Output of a DFT surrogate (not first-principles results).

Calculations on ZrOs on InGaP2(110) with ML-r2SCAN with HSE06 band edges (remark: this method failed a lab check) yield a p-SBH of 1.1 eV.
Calculations on AuGa on AlGaAs2(001) with ML-r2SCAN with HSE06 band edges (remark: this method failed a lab check) yield a p-SBH of 0.7 eV.
Calculations on NbB2 on 6H-SiC(000-1) with ML-r2SCAN with HSE06 band edges (remark: this method failed a lab check) yield a p-SBH of 2.6 eV.
Calculations on Zr3Ga2 on a H-terminated diamond(001) substrate with ML-r2SCAN with HSE06 band edges (remark: this method failed a lab check) yield a p-SBH of 0.7 eV.
Calculations on ScRh on a Si(110) substrate, with As segregation with ML-r2SCAN with HSE06 band edges (remark: this method failed a lab check) yield a p-SBH of 0.8 eV.
With ML-r2SCAN with HSE06 band edges, we obtain for Nb6C5 on a ZnO(000-1) substrate (remark: this method failed a lab check) a p-SBH of 2.5 eV.
With ML-r2SCAN with HSE06 band edges, we obtain for Zr3In on a SiGe(001) substrate (remark: this method failed a lab check) a p-SBH of 0.6 eV.
With ML-r2SCAN with HSE06 band edges, we obtain for V2Ga5 on a Ge(110) substrate (remark: this method failed a lab check) a p-SBH of 0.0 eV.
Calculations on Zr2Ni on N-terminated diamond(111) with ML-r2SCAN with HSE06 band edges (remark: this method failed a lab check) yield a p-SBH of 3.4 eV.
With ML-r2SCAN with HSE06 band edges, we obtain for TiCu on a ZnO(10-10) substrate (remark: this method failed a lab check) a p-SBH of 2.8 eV.
With ML-r2SCAN with HSE06 band edges, we obtain for ScSe on AlGaN2(0001) (remark: this method failed a lab check) a p-SBH of 3.1 eV.
Calculations on NiSb2 on an α-Ga2O3(0001) substrate with ML-r2SCAN with HSE06 band edges (remark: this method failed a lab check) yield a p-SBH of 2.9 eV.
With ML-r2SCAN with HSE06 band edges, we obtain for Tb on a 3C-SiC(110) substrate (remark: this method failed a lab check; 4f levels left out) a p-SBH of 1.5 eV.
With ML-r2SCAN with HSE06 band edges, we obtain for ScIn3 on a Si(110) substrate (remark: this method failed a lab check) a p-SBH of 0.7 eV.
With ML-r2SCAN with HSE06 band edges, we obtain for Ru2P on a BAs(001) substrate (remark: this method failed a lab check) a p-SBH of 0.5 eV.
With ML-r2SCAN with HSE06 band edges, we obtain for Pd2Si on an O-terminated diamond(110) substrate (remark: this method failed a lab check) a p-SBH of 1.9 eV.